At the ML-HSE level, Bi<sub>17</sub>Sc<sub>6</sub>AlO<sub>36</sub> (space group P1) shows an estimated band-gap energy of 3.43 eV. According to ML-r²SCAN with HSE06 band edges, a Si-on-Ag antisite defect in Ag<sub>2</sub>SiSe<sub>3</sub> (space group Cc) (growth conditions most conducive to defect formation) (remark: further charges may be stable) has a formation energy for E<sub>F</sub> in the middle of the band gap of 1.90 eV.